Task: estimate the ML-r²SCAN result for Mn$_{3}$Pt (#223) (remark: without LO-TO splitting).
Answer: maximum zone-center phonon frequency (no LO-TO splitting) 255 cm⁻¹

Task: estimate the ML-r²SCAN result for the (010) surface of OsTe2 (Pnnm).
Answer: surface energy 1.15 J/m^2

Task: estimate the ML-r²SCAN+rVV10 result for Li5Ga5Ge5Te8Se12 (I-4).
Answer: electron band mass 0.81 mₑ

Task: estimate the ML-r²SCAN+rVV10 result for orthorhombic In$_{4}$Se$_{3}$ (010) on top of cubic SiGe (110) (remark: this method failed a lab check).
Answer: work of separation W$_{sep}$ 0.91 J/m^2

Q: What does ML-r²SCAN+rVV10 give for V14Ni2C7N (Fd-3m)?
A: The predicted band gap is 0.00 eV.

Task: estimate the ML-r²SCAN+rVV10 with HSE06 band edges result for a hexagonal CuS (0001) contact on cubic SiC$_{2}$N$_{4}$ (111) (remark: this method failed a lab check).
Answer: n-type Schottky barrier 3.04 eV

Task: estimate the ML-r²SCAN+rVV10 with HSE06 band edges result for I41md NbAs(101) on Aea2 Si2CN4(100) (remark: this method failed a lab check).
Answer: n-type Schottky barrier 3.15 eV

Task: estimate the ML-r²SCAN+D4 result for SGaSiSe6 (Cm).
Answer: formation energy from the elements -0.33 eV per atom

Q: What does ML-r²SCAN give for cubic F$_{10}$KY$_{3}$?
A: The electron band mass is 1.23 mₑ.

Task: estimate the ML-r²SCAN+rVV10 result for amorphous Si78H22 at 2.268 g/cm³ (remark: a learned potential made the glass).
Answer: formation energy 0.25 eV per atom

Task: estimate the ML-r²SCAN result for BaBi$_{2}$F$_{10}$O (#2).
Answer: low-frequency dielectric constant 8.8

Task: estimate the ML-r²SCAN with HSE06 band edges result for an arsenic dopant on a selenium site in BCuSSe (#9) (in the growth limit that most favours this defect) (remark: further charges may be stable).
Answer: defect formation energy at mid-gap 0.43 eV

Task: estimate the ML-r²SCAN+rVV10 result for zinc-blende ZnTe (100) on top of hexagonal MoN (10$\bar{1}$0), lattice match 3 (remark: this method failed a lab check).
Answer: work of separation W$_{sep}$ 1.33 J/m^2

Task: estimate the ML-r²SCAN result for AlMnScSe$_{4}$ (#74) (calculated at 300 K).
Answer: lattice thermal conductivity κ$_{pure}$ of isotopically pure material 4.6 W/(m·K)

Task: estimate the ML-r²SCAN+rVV10 with HSE06 band edges result for the tetragonal Cu₂ZnGeS₄(001)/tetragonal AlInP₂(100) [zincblende (110)] heterojunction.
Answer: hole barrier from Cu$_{2}$ZnGeS$_{4}$ into AlInP$_{2}$ 0.47 eV

Q: What does ML-r²SCAN with HSE06 band edges give for a nitrogen dopant on a silicon site in dimanganese silicate (Mn$_{2}$SiO$_{4}$) (#122) (remark: further charges may be stable)?
A: The (+/0) charge transition level above the VBM is 1.79 eV.